Machine-learning estimates, not calculations

We ran surrogate r²SCAN+rVV10 on RbI (100) with an InN (0001)B overlayer and found that its work of separation is 0.57 J/m².

We ran surrogate r²SCAN+rVV10 on GdTaO<sub>4</sub> (010) with a Pt<sub>3</sub>Te<sub>4</sub> (0001) overlayer (remark: this method failed a lab check: work of separation) and found that its work of separation is 0.37 J/m².

We ran surrogate r²SCAN+rVV10 on a film of Li (110) on N-ended Ta<sub>2</sub>N (0001) (ε-Fe2N structure) (remark: this method has passed no lab check, and failed one on pairs that react) and found that its work of separation is 2.77 J/m².

We ran surrogate r²SCAN+rVV10 on P-3m1 Nd2O2Se(01-11) on Pna21 ZnCl2(100) and found that its work of separation is 0.87 J/m².